{"compound": "W2CuO7", "space_group": "P2/c", "method": "ML-r²SCAN+U", "remark": "without LO-TO splitting", "highest phonon wavenumber at q = 0 (without LO–TO splitting) [1/cm]": 982}
{"compound": "Tl2KPaS4", "space_group": "P2/m", "method": "ML-r²SCAN+rVV10", "remark": "without LO-TO splitting", "highest phonon wavenumber at q = 0 (without LO–TO splitting) [1/cm]": 310}
{"compound": "MnTiHO4", "space_group": "C2/m", "method": "ML-r²SCAN+U", "remark": "without LO-TO splitting", "highest phonon wavenumber at q = 0 (without LO–TO splitting) [1/cm]": 2836}
{"compound": "MoW2V2O14", "space_group": "P1", "method": "ML-DFT-HSE06", "remark": "without LO-TO splitting", "highest phonon wavenumber at q = 0 (without LO–TO splitting) [1/cm]": 1112}